Estimates for ideal, clean interfaces

Calculations on Pm-3m NbO(110) on P-3m1 Zr5Te6(10-11) with surrogate r2SCAN+rVV10 yield a work of separation of 1.72 J/m².